# ML estimates for known or invented materials (not simulated directly)

With ML-HSE06 hybrid DFT, we obtain for ScSiGe$_6$B$_3$Ir$_{13}$ [Pmmm, No. 47] a predicted bandgap of 0.00 eV.
With ML-PBE0, we obtain for CsSnKF$_6$ [P-6, No. 174] a predicted bandgap of 8.67 eV.
Calculations on AgV2Al3S6 [C2/m] with ML-G0W0 with spin-orbit coupling yield a predicted bandgap of 1.45 eV.
With ML-HSE06 hybrid DFT, we obtain for GdAc5MnGe5Te15 [Cm] a predicted bandgap of 1.20 eV.
With ML-HSE06 hybrid DFT, we obtain for KNiInI$_6$ [P312, No. 149] a predicted bandgap of 2.56 eV.
Calculations on NiRh2Al9 [P4/mmm] with ML-HSE06 hybrid DFT yield a predicted bandgap of 0.00 eV.
Calculations on AlZn$_3$Sb$_2$As [Cc, No. 9] with ML-HSE06 hybrid DFT yield a predicted bandgap of 0.93 eV.
With ML-HSE06 hybrid DFT, we obtain for Cs$_2$EuSiSe$_5$ [P2$_1$/c, No. 14] a predicted bandgap of 1.92 eV.
With ML-HSE06 hybrid DFT, we obtain for Ca$_2$LaNbN$_4$ [Cc, No. 9] a predicted bandgap of 3.14 eV.
Calculations on Li$_4$VCl$_6$Zn [Cm, No. 8] with ML-HSE06 hybrid DFT yield a predicted bandgap of 3.66 eV.
With ML-HSE06 hybrid DFT, we obtain for NbPbSe5 [Cmcm] a predicted bandgap of 0.00 eV.
Calculations on Ni2SiCl8 [C2/m] with ML-HSE06 hybrid DFT yield a predicted bandgap of 3.92 eV.
With ML-HSE06 hybrid DFT, we obtain for C$_{26}$H$_{24}$Cl$_2$O$_{10}$S$_2$Cu [P-1, No. 2] a predicted bandgap of 3.22 eV.
With ML-HSE06 hybrid DFT, we obtain for RbBaSiF$_6$ [Imma, No. 74] a predicted bandgap of 3.96 eV.
Calculations on Sr$_3$Sc$_2$InP$_5$ [F-43m, No. 216] with ML-HSEsol yield a predicted bandgap of 1.79 eV.
Calculations on BaSrScO$_4$ [I4mm, No. 107] with ML-HSE06 hybrid DFT yield a predicted bandgap of 0.00 eV.